# Learned estimates of DFT results for known or invented materials

compound, symmetry, case, method, ionization potential (IP) [eV]
VNa3Se4, "P-43m, cubic", "(331) slab, from the bulk band edges", ML-HSE06, 5.45
CsSeON, "Pnma, orthorhombic", "(100) slab, from the bulk band edges", ML-HSE06, 5.56